ML-r2SCAN meta-GGA predicts that the neutral point defect V_O in Ti2PdBi3O11 (Pnnn) (O-rich limit) has a defect formation energy of 0.11 eV. ML-r2SCAN meta-GGA predicts that a neutral S vacancy in K3SbS3 (P213) (S-rich) has a defect formation energy of 2.48 eV. ML-r2SCAN meta-GGA predicts that the neutral point defect V_N in Ba21B6N20 (P2) (N-rich limit) has a defect formation energy of 0.29 eV. ML-r2SCAN meta-GGA predicts that the neutral point defect V_Nb in Ni6NbSi (Pm-3m) (Nb-rich limit) has a defect formation energy of 1.09 eV. ML-r2SCAN meta-GGA predicts that the neutral point defect V_O in RuSr2KO5 (Immm) (O-rich limit) has a defect formation energy of 3.32 eV. ML-r2SCAN+rVV10 gives the neutral point defect V_Mg in ordered MgTe0.25Se0.75 (R3m) (Mg-rich limit) a defect formation energy of 3.94 eV. ML-r2SCAN meta-GGA predicts that a neutral Pd vacancy in Pd2Cu3 (C2/m) (Pd-rich) has a defect formation energy of 1.43 eV. ML-r2SCAN+U gives the neutral point defect V_Ca in β-AlCaF5 (Ca-rich limit) a defect formation energy of 14.96 eV. ML-r2SCAN meta-GGA predicts that the neutral point defect V_O in AuSc3O (Imma) (O-rich limit) has a defect formation energy of 7.00 eV. ML-r2SCAN meta-GGA gives the neutral point defect V_S in Zn2GeS4 (I-4) (S-rich limit) a defect formation energy of 2.25 eV. ML-r2SCAN meta-GGA gives a neutral Se vacancy in KCu2Se2 (P42/mmc) (Se-rich) a defect formation energy of 1.91 eV. ML-r2SCAN+rVV10 predicts that the neutral point defect V_S in Al2Ba4Te2S5 (P4/mbm) (S-rich limit) has a defect formation energy of 4.04 eV. ML-r2SCAN meta-GGA gives the neutral point defect V_C in TaUC2 (R-3m) (C-rich limit) a defect formation energy of 1.91 eV. ML-r2SCAN meta-GGA predicts that the neutral point defect V_N in W4TaSc2NaN10 (P21) (N-rich limit) has a defect formation energy of 2.08 eV. ML-r2SCAN meta-GGA predicts that the neutral point defect V_Hg in HgCu2SbS2Se2 (C2) (Hg-rich limit) has a defect formation energy of 0.75 eV. ML-r2SCAN+U gives the neutral point defect Vac_O in V2Ba3O7 (Ccce) (O-rich limit) a defect formation energy of 4.38 eV. ML-r2SCAN meta-GGA predicts that the neutral point defect V_N in CaN2 (I4/mmm) (N-rich limit) has a defect formation energy of 1.01 eV. ML-r2SCAN meta-GGA predicts that the neutral point defect V_Pt in Ga5Pt3 (C2/m) (Pt-rich limit) has a defect formation energy of 1.38 eV. ML-r2SCAN meta-GGA predicts that the neutral point defect V_N in W15Mo5Ta4N26 (P3m1) (N-rich limit) has a defect formation energy of 0.82 eV. ML-r2SCAN meta-GGA predicts that the neutral point defect V_W in ReW9 (Pa-3) (W-rich limit) has a defect formation energy of 3.41 eV. ML-r2SCAN+rVV10 predicts that the neutral point defect V_Cu in Al2CuScTe4 (I-4) (Cu-rich limit) has a defect formation energy of 0.07 eV. ML-r2SCAN meta-GGA gives the neutral point defect V_Se in Gd4As2Se3 (C2/m) (Se-rich limit) a defect formation energy of 4.31 eV. ML-r2SCAN meta-GGA gives a neutral Nb vacancy in MgGa11Nb3O24 (Cm) (Nb-rich) a defect formation energy of 3.05 eV. ML-r2SCAN meta-GGA gives a neutral B vacancy in Zr5B4 (Pnma) (B-rich) a defect formation energy of 2.36 eV. ML-r2SCAN meta-GGA predicts that the neutral point defect V_O in NiAg2Sr2O2Se2 (I4/mmm) (O-rich limit) has a defect formation energy of 3.52 eV. ML-r2SCAN meta-GGA predicts that the neutral point defect V_Sc in Ca6Sc4Ge3Pb3O24 (P-1) (Sc-rich limit) has a defect formation energy of 13.60 eV. ML-r2SCAN meta-GGA predicts that the neutral point defect V_Sn in SnLiF3 (P21/c) (Sn-rich limit) has a defect formation energy of 3.91 eV. ML-r2SCAN meta-GGA predicts that the neutral point defect V_N in NiMnBN (P4/nmm) (N-rich limit) has a defect formation energy of 1.51 eV. ML-HSE06 hybrid DFT gives the neutral point defect V_Se in InNaGeSe4 (I-4) (Se-rich limit) a defect formation energy of 1.81 eV. ML-r2SCAN meta-GGA gives the neutral point defect V_O in Np2Mn4O9 (P-1) (O-rich limit) a defect formation energy of 4.29 eV. ML-r2SCAN meta-GGA gives the neutral point defect V_O in ScSnO3 (P21/c) (O-rich limit) a defect formation energy of 4.10 eV. ML-r2SCAN meta-GGA gives the neutral point defect V_Tl in TlNi6Y12 (Im-3) (Tl-rich limit) a defect formation energy of 2.83 eV.